Compound & Space group & Case & Functional & Remark & Result \\
\hline
Fe$_2$C (310) & I4/mcm, tetragonal & - & ML-DFT-r2SCAN & - & surface energy γ 2.18 J m-2 \\
Sb(0001) on KBr(001) (rock salt structure) & - & - & ML-r2SCAN+rVV10 with HSE06 band edges & - & n-type Schottky barrier 3.12 eV \\
HfZr$_2$O$_6$ & R$\bar{3}$m, rhombohedral & - & ML-DFT-r2SCAN & - & E$_{form}$ -3.62 eV per atom \\
K$_2$C$_5$O$_9$N$_8$ & P$\bar{1}$, triclinic & - & ML-r2SCAN+rVV10 & - & bulk modulus B$_0$ 16.1 GPa \\
Rh in the Cu matrix (T = 550 K) & - & - & ML-DFT-r2SCAN & - & free energy of solute segregation to grain boundaries -0.13 eV \\
KCd$_3$Te$_7$ & F$\bar{4}$3m, cubic & Cd hopping between interstitial positions, ion charge: 2, path: the easiest & ML-r2SCAN+rVV10 on a learned potential's paths & - & migration barrier 0.37 eV \\
cubic LaRu$_2$(100)/cubic ZrMo$_2$(100) & - & - & ML-r2SCAN+rVV10 & this method failed a lab check & W$_{sep}$ 4.75 J m-2 \\
Sr3Nb4O8Te & C2/m & - & ML-DFT-r2SCAN & - & shear modulus 61 GPa \\
BiBr & C2/m, monoclinic & at 300 K & ML-r2SCAN+rVV10 & - & isotopically pure lattice thermal conductivity 0.89 W m⁻¹ K⁻¹ \\
Cr3Ga on AlGaSb2(001) & - & - & ML-r2SCAN with HSE06 band edges & this method failed a lab check & n-type Schottky barrier 0.55 eV \\
TiN(001) in contact with SrO(001) (rock salt structure) & - & - & ML-r2SCAN+rVV10 with HSE06 band edges & - & n-type Schottky barrier 1.39 eV \\
D03 Fe$_3$Si(111)/hexagonal WSe$_2$(0001), fit 2 & - & - & ML-r2SCAN+rVV10 & this method failed a lab check & W$_{sep}$ 1.13 J m-2 \\
PbZr$_{0.5}$Ti$_{0.5}$O$_3$/BaSn$_{0.25}$Ti$_{0.75}$O$_3$, (001) orientation, at the in-plane lattice constant of Ba$_{0.5}$Pb$_{0.5}$Hf$_{0.75}$Ge$_{0.25}$O$_3$ & - & - & an ML model of a dielectric-dependent hybrid+SOC & this method failed a lab check & conduction-band offset (BaSn$_{0.25}$Ti$_{0.75}$O$_3$ minus PbZr$_{0.5}$Ti$_{0.5}$O$_3$) -0.63 eV \\
MgPdUO$_6$ (0001) & P312, trigonal & - & ML-DFT-r2SCAN & - & ionisation energy 8.01 eV \\
Na2Ru(OH)6 & R-3 & - & ML-r2SCAN+rVV10 & - & electron effective mass 17.6 mₑ \\
ordered Sr$_{0.5}$Ca$_{0.5}$AgBr$_3$ & R3, rhombohedral & - & ML-r2SCAN+rVV10 & - & electron effective mass 0.34 mₑ \\
Ca$_5$Rh$_2$Bi (10$\bar{1}$3) & P$\bar{3}$c1, trigonal & - & ML-DFT-r2SCAN & - & DFT-r2SCAN CH$_3$ adsorption energy 0.12 eV \\
crystalline Zr$_3$MoN$_4$/amorphous HfO$_2$ interface & - & - & ML-DFT-r2SCAN & a learned potential made the glass & rigid work of separation 2.35 J m-2 \\
Na$_{16}$Cd$_3$Te$_8$ & R$\bar{3}$m, rhombohedral & - & ML-r2SCAN+rVV10 & - & estimated energy gap 0.58 eV \\
Zr$_2$CuAs$_4$ (010) & Cmcm, orthorhombic & - & ML-DFT-r2SCAN & - & surface energy γ 0.87 J m-2 \\
Cs$_2$Y$_2$BiI$_2$O$_8$ (20$\bar{3}$) & P$\bar{1}$, triclinic & - & ML-DFT-r2SCAN & - & surface energy γ 0.26 J m-2 \\
YCrO$_4$F & C2/m, monoclinic & - & ML-r2SCAN+U & - & electron effective mass 2.39 mₑ \\
Ho$_4$GaS$_3$ (221) & Pm$\bar{3}$m, cubic & - & ML-DFT-r2SCAN & - & DFT-r2SCAN CO adsorption energy -1.29 eV \\
NaTaO$_3$/CaSnO$_3$, (001) orientation, at the in-plane lattice constant of SrTiO$_3$ & - & - & an ML model of a dielectric-dependent hybrid+SOC & this method failed a lab check & valence-band offset (NaTaO$_3$ minus CaSnO$_3$) 0.42 eV \\